Compound	Space group	System	Method	E_surf [J/m^2]
Bi9Ca3Ni2	Immm	(011) slab	ML-r²SCAN+rVV10	0.47